Surrogate-model predictions

crystalline InGaZnO4, with Ga and Zn ordered in rows, Se_O-Y_Ga pair
functional: ML-predicted HSE06
binding energy (positive if they attract) (between neutral defects): -0.01 eV

diamond-cubic Ge, first-neighbour pair formed by Cr at an interstitial site and a single Mo atom replacing Ge
functional: ML-estimated HSE06
energy released by the reaction Mo_Ge(+1) + Cr_i(+1) → Mo_Ge–Cr_i(+2): 0.5 eV